## single-layer GaS on a Pd (111) electrode
ML-r2SCAN+rVV10 with HSE06 band edges results
remark: this method failed a lab check
Schottky barrier Φn: 1.2 eV

## P-31m Ta2N(0001) on Fm-3m MgO(100), fit 2
ML-r2SCAN+rVV10 with HSE06 band edges results
remark: this method failed a lab check
Schottky barrier Φn: 2.5 eV

## Al (P63/mmc), dilute Sn impurity
ML-r2SCAN results
solution enthalpy referenced to the pure solute element: 1.1 eV

## Sr6Be9Nb3C3N11 (Cmcm)
ML-r2SCAN results
ΔEf: -1.0 eV atom⁻¹

## P13H10N4S (C2/c)
ML-r2SCAN+rVV10 results
electron band mass: 3 m0

## MgTiTl2Pd4 (Fm-3m), Tl and Mg on each other's sites, charge: 0
ML-r2SCAN results
ΔE for site exchange of a nearby atom pair: 0.3 eV

## Zn3BeO4 (I-42m), As on O's site
an ML model of the study of a defect (r2SCAN, against HSE06's band edges) results
remark: further charges may be stable
formation energy of the defect with the Fermi level at mid-gap, under growth conditions that favour it: 3.7 eV

## LiPb2Br5 (P-1)
ML-r2SCAN and r2SCAN+rVV10 results
low-frequency dielectric constant: 26

## Hf3SiO8 (P63/m), silicon interstitial
ML-HSE06 results
remark: further charges may be stable
(0/−) CTL above the VBM: 5.0 eV

## In0.125Al0.875As0.875P0.125/InAlP (In fraction 0.5625) interface, (001) orientation, at the in-plane lattice constant of GaAs
ML-HSE06 with spin–orbit coupling results
remark: this method failed a lab check
conduction band lineup (second layer measured from the first layer): 0.1 eV

## Fe2PtCu (P4/mmm)
ML-r2SCAN results
intraband plasma frequency: 6.3 eV

## Be2Si2SbAs3 (P21), silicon vacancy
ML-r2SCAN with HSE06 band edges results
remark: further charges may be stable
(0/−) CTL above the VBM: 0.8 eV

## single-layer ZrSe2 on a Cd (0001) electrode
ML-r2SCAN+rVV10 results
rigid work of separation: 0.6 J/m^2

## K0.5Ag0.5SbO3/KTa0.25Nb0.75O3 interface, (001) orientation, at the in-plane lattice constant of PbHf0.75Sn0.25O3
an ML model of a dielectric-dependent hybrid with spin–orbit coupling results
remark: this method failed a lab check
valence band lineup (first layer measured from the second layer): 0.3 eV

## NbOI2 (C2/m), niobium vacancy
ML-HSE06 results
remark: further charges may be stable
(0/−) CTL above the VBM: 0.7 eV

## AgZnCdInSe4 (I-4), neutral silver vacancy, Ag-rich
ML-r2SCAN+rVV10 results
E_f: 0.9 eV